ML-DFT (r2SCAN) gives AlGaN2(10-10) with a ScPt overlayer an interfacial energy of -0.2 J m⁻².
ML-DFT (r2SCAN) predicts that Ge(111) with a WB2 overlayer has an interfacial energy of 1.7 J m⁻².
ML-DFT (r2SCAN) gives Pt3Ga on AlAs(001) an interfacial energy of -0.1 J m⁻².
ML-DFT (r2SCAN) predicts that Si(110) with a Ca2N overlayer, with Cl segregation has an interfacial energy of -0.7 J m⁻².
ML-DFT (r2SCAN) gives InP(100) with a ZrAg overlayer an interfacial energy of -1.1 J m⁻².
ML-DFT (r2SCAN) gives ZnSe(001) with a Mg2Cu overlayer an interfacial energy of -0.4 J m⁻².
ML-DFT (r2SCAN) gives SiGe(110) with a CrP2 overlayer an interfacial energy of 1.3 J m⁻².
ML-DFT (r2SCAN) gives NbNi3 on ZnS(001) an interfacial energy of 1.1 J m⁻².
ML-DFT (r2SCAN) predicts that BP(001) with a MoP overlayer has an interfacial energy of 1.7 J m⁻².
ML-DFT (r2SCAN) predicts that PdTe on O-terminated diamond(001) has an interfacial energy of -1.0 J m⁻².
ML-DFT (r2SCAN) predicts that YPd3 on CdZnTe2(001) has an interfacial energy of 0.2 J m⁻².
ML-DFT (r2SCAN) gives GaN(10-10) with a NbRh overlayer an interfacial energy of 1.1 J m⁻².
ML-DFT (r2SCAN) predicts that Tl on CdSe(0001) has an interfacial energy of 0.0 J m⁻².
ML-DFT (r2SCAN) predicts that GaN(0001) with a Sc5Pb3 overlayer has an interfacial energy of -0.1 J m⁻².
ML-DFT (r2SCAN) predicts that Ni4B3 on β-Ga2O3(010) has an interfacial energy of 1.7 J m⁻².
ML-DFT (r2SCAN) gives ZnS(001) with an Yb3Ge5 overlayer an interfacial energy of -0.5 J m⁻².
ML-DFT (r2SCAN) predicts that InAs(100) with a La5Si3 overlayer has an interfacial energy of -1.6 J m⁻².
ML-DFT (r2SCAN) predicts that diamond(110) with a RhGe overlayer has an interfacial energy of 4.3 J m⁻².
ML-DFT (r2SCAN) gives NbRh3 on AlN(10-10) an interfacial energy of 2.5 J m⁻².
ML-DFT (r2SCAN) gives AlGaN2(000-1) with a ScNi2Ga overlayer an interfacial energy of 0.1 J m⁻².
ML-DFT (r2SCAN) gives CdTe(001) with a Mo3P overlayer an interfacial energy of 1.2 J m⁻².
ML-DFT (r2SCAN) predicts that GaAs(100) with a Ru2Si overlayer has an interfacial energy of 1.1 J m⁻².
ML-DFT (r2SCAN) gives Si(111) with a RuAl overlayer, with Li segregation an interfacial energy of 0.1 J m⁻².
ML-DFT (r2SCAN) predicts that InP(110) with a NbIr overlayer has an interfacial energy of 0.7 J m⁻².